# Values estimated by a neural network for known or invented materials (not first-principles results)

Within ML-r2SCAN+rVV10 with HSE06 band edges, the point defect H_i in NaHgSeF (space group Pmma) (at the allowed chemical potentials that minimize its formation energy) (remark: further charges may be stable) is found to have a formation energy in the +1 charge state with the Fermi level at the valence band maximum of 0.18 eV.
The point defect H_i in HgIn4P4Se (space group R3m) (at the allowed chemical potentials that minimize its formation energy) was studied in ML-r2SCAN+rVV10 with HSE06 band edges (remark: further charges may be stable), where its formation energy in the +1 charge state with the Fermi level at the valence band maximum equals 0.63 eV.
Within ML-r2SCAN with HSE06 band edges, O vacancy in LaAlO3 (space group R32) (in the growth that favours it most) (remark: further charges may be stable) is found to have a formation energy in the +1 charge state with the Fermi level at the valence band maximum of -2.61 eV.
The point defect Ba_i in Ba5P4O15 (space group P-3m1) (at the allowed chemical potentials that minimize its formation energy) was studied in ML-r2SCAN with HSE06 band edges (remark: further charges may be stable), where its formation energy in the +1 charge state with the Fermi level at the valence band maximum equals 1.91 eV.
Within ML-r2SCAN+rVV10 with HSE06 band edges, P on Si's site in SiSe2 (space group I-42d) (in the growth that favours it most) (remark: further charges may be stable) is found to have a formation energy in the +1 charge state with the Fermi level at the valence band maximum of -0.70 eV.
Within ML-r2SCAN+rVV10 with HSE06 band edges, the point defect F_S in ZrS3 (zirconium trisulfide) (space group P21/m) (at the allowed chemical potentials that minimize its formation energy) (remark: further charges may be stable) is found to have a formation energy in the +1 charge state with the Fermi level at the valence band maximum of 0.01 eV.
The point defect Te_i in CuGaTe2 (copper gallium telluride) (space group I-42d) (at the allowed chemical potentials that minimize its formation energy) was studied in ML-r2SCAN+rVV10 with HSE06 band edges (remark: further charges may be stable), where its formation energy in the +1 charge state with the Fermi level at the valence band maximum equals 2.73 eV.
Within ML-r2SCAN with HSE06 band edges, interstitial O in SrOF (space group P21/c) (in the growth that favours it most) (remark: further charges may be stable) is found to have a formation energy in the +1 charge state with the Fermi level at the valence band maximum of 1.16 eV.